Estimates, from a fitted model

# ML-estimated band gap [eV]; ML-estimated thermal conductivity κ [W/mK]; ML-estimated Debye temperature [K]; ML-estimated melting point T_m [K]
BaHoCuSe3: 1.98 1.17 222 1558
OsSSn: 0.91 8.0 337 1516
TeAlBr: 3.20 1.84 145 880
Ba2ZnBr2O2 (I4/mmm, No. 139): 3.60 1.34 225 1196
Mg2TiO3F2: 3.96 5.0 625 1695
Zn1.13InCu1.87S4: 1.66 4.51 297 1350
Ba2YAlTe5: 1.46 0.64 179 1444
CsBaAlSe3: 3.39 0.66 151 1253
ScN2SeS2Br5: 2.33 1.14 140 459
Zn0.24Ni2.76B2O6: 3.88 5.7 620 1684
Tb2Tl2Te3Se: 0.99 0.77 159 1471
Bi3InSn2S8: 1.02 0.76 212 1021
KCr3Pt2V6O25: 1.57 3.56 388 1335
CsTb9AlCr3Se20: 0.98 0.71 225 1592
Ag0.8Na0.2Br: 2.69 0.389 145 687
Sr0.9Eu1.1Se4Si: 2.24 1.05 208 1369
SrCo2O4: 1.36 5.1 418 1757
K1.8Cs0.2C2H2O5: 4.55 1.28 281 663
Ga0.25Al0.75F3: 10.32 8.1 575 1143
NaAlSb4Te8: 0.58 0.51 166 776
Sr3YbLuGe3O12: 3.87 3.06 408 2033
Ce8S14.25Sb2O0.75: 2.02 0.90 270 1729
Ag3Cu2SbO6: 1.74 2.07 257 1192
CrCl2.8I0.2: 1.94 1.63 239 828